Machine-learning estimates, not calculations

When the Zr5Si3(10-10) [P6_3/mcm]/Cs2PtC2(10-10) [P-3m1] interface is calculated with ML-predicted r²SCAN+rVV10 (remark: this method failed a lab check: work of separation), the work of separation is 0.73 J/m².